Estimates from a network trained on simulations for known or invented materials (not first-principles results)

NiPt$_4$Te$_8$ (P3m1); ML-HSE06; estimated band gap E$_g$: 0.00 eV
LiMg$_2$GaS$_4$ (I-42m); ML-HSE06; estimated band gap E$_g$: 4.30 eV